Estimated by a model fitted to DFT

YAg(100) (Pm-3m)/Hf3AlN(021) (Cmcm) interface / estimated r2SCAN+rVV10 / interfacial work of separation: 2.92 J m-2